Estimated by a model fitted to DFT

* I4/mmm WSi2(110) on I-42d CuBS2(101): estimated r2SCAN+rVV10 (remark: this method failed a lab check: work of separation) work of separation 1.8 J/m²
* Pm-3m BaMoO3(110) on Fm-3m InTe(100): estimated r2SCAN+rVV10 work of separation 0.83 J/m²
* NbGa₃(101) [I4/mmm]/Ti₃Ge(110) [I4̄]: estimated r2SCAN+rVV10 work of separation 3.54 J/m²
* Ti₆O(0001) [P3̄1c]/SrAg₅(0001) [P6/mmm]: estimated r2SCAN+rVV10 work of separation 3.06 J/m²
* Cmcm HfTe5(010) on P6422 TaSi2(10-11): estimated r2SCAN+rVV10 work of separation 1 J/m²
* ScPd₃(110) [Pm3̄m]/LaCuO₃(011̄2) [R3̄c]: estimated r2SCAN+rVV10 work of separation 4.44 J/m²
* Nb₂AlC(101̄0) [P6₃/mmc]/Ni₃C(101̄4) [R3̄c]: estimated r2SCAN+rVV10 work of separation 2.9 J/m²
* Pnma SrRuO3(010) on P63/mmc Zr(0001): estimated r2SCAN+rVV10 work of separation 5.91 J/m²